Crystal  Symmetry  System  Method  Result
Zn5Ga15CuAu3  P-6m2  -  ML-GGA-PBEsol  predicted energy gap 0.00 eV
monoclinic Sr6SeS5  C2/m, monoclinic  -  ML-HSE06  ion-clamped dielectric constant 4.30
W  Pm-3n  dilute Ge solute  ML-r²SCAN  solution enthalpy referenced to the pure solute element 0.83 eV
monoclinic Tl2AgVCl6  C2/m, monoclinic  -  ML-r2SCAN+U+rVV10  hole effective mass m_p* 4.6 m0